Estimated by a model fitted to DFT

estimated r²SCAN+rVV10 gives monoclinic Nb6C5(11-1) on top of hexagonal TiB2(0001) a work of separation of 4.72 J/m². estimated r²SCAN+rVV10 gives rutile-type RuO2(101) on top of cuprite Cu2O(110) (remark: this method failed a lab check: work of separation) a work of separation of 1.38 J/m². estimated r²SCAN+rVV10 predicts that Pn-3m SiC2N4(111) on Pnma BaCl2(001) has a work of separation of 0.81 J/m². estimated r²SCAN+rVV10 predicts that cubic ZrRh3(100) on top of hexagonal TiB2(10-12) has a work of separation of 5.23 J/m². estimated r²SCAN+rVV10 predicts that cubic TaC(100) on top of orthorhombic Si2N2O(110) (remark: this method failed a lab check: work of separation) has a work of separation of 1.48 J/m². estimated r²SCAN+rVV10 gives α-Ga(001) on top of hexagonal Zr(0001) a work of separation of 3.27 J/m². estimated r²SCAN+rVV10 predicts that Fd-3m NdMg2(111) on Fd-3m Si(111) (remark: this method failed a lab check: work of separation) has a work of separation of 2.98 J/m². estimated r²SCAN+rVV10 predicts that hexagonal CdS(10-10) on top of trigonal CaCd2Sb2(0001) has a work of separation of 0.64 J/m². estimated r²SCAN+rVV10 predicts that hexagonal Mg(10-11) on top of cubic LaPt2(100) has a work of separation of 2.26 J/m². estimated r²SCAN+rVV10 gives chalcopyrite CuInTe2(001) on top of cubic NbRuSb(100) a work of separation of 1.78 J/m². estimated r²SCAN+rVV10 gives tetragonal Ta3B2(110) on top of α-Tl(10-11) a work of separation of 2.18 J/m². estimated r²SCAN+rVV10 gives hexagonal Re(0001) on top of tetragonal Ta4N5(001) a work of separation of 2.99 J/m². estimated r²SCAN+rVV10 gives Fm-3m HfB12(110) on Pnma NiSi(111) a work of separation of 3.93 J/m². estimated r²SCAN+rVV10 gives P21/m HfTe3(001) on Fm-3m ZrO2(111) (remark: this method failed a lab check: work of separation) a work of separation of 0.31 J/m². estimated r²SCAN+rVV10 predicts that monoclinic Nb2Se3(10-1) on top of cubic NiMnSb(110) has a work of separation of 1.01 J/m². estimated r²SCAN+rVV10 predicts that trigonal La2O3(01-11) on top of α-CaF2(111) has a work of separation of 0.96 J/m². estimated r²SCAN+rVV10 gives P-31c Ti3O(0001) on Pm-3m BaNbO3(111) a work of separation of 2.88 J/m². estimated r²SCAN+rVV10 predicts that CrSi2-type NbGe2(10-10) on top of cubic Co2MnGa(110) has a work of separation of 3.23 J/m². estimated r²SCAN+rVV10 gives Fm-3m TiN(100) on Cmcm LaRh(001) a work of separation of 1.57 J/m². estimated r²SCAN+rVV10 predicts that rhombohedral Ni3C(01-12) on top of cubic LaPd3(111) has a work of separation of 3.32 J/m². estimated r²SCAN+rVV10 gives Pm-3m BaNbO3(110) on Pm-3m NbO(100) a work of separation of 2.31 J/m². estimated r²SCAN+rVV10 predicts that the Pd(111)/KBr(001) interface (remark: this method failed a lab check: a work of adhesion's change between two substrates) has a work of separation of 0.59 J/m². estimated r²SCAN+rVV10 gives B1 TbTe(100) on top of hexagonal LaCu2(0001) a work of separation of 1.43 J/m². estimated r²SCAN+rVV10 predicts that orthorhombic Cu3Sn(021) on top of cubic FeRh(110) has a work of separation of 2.97 J/m².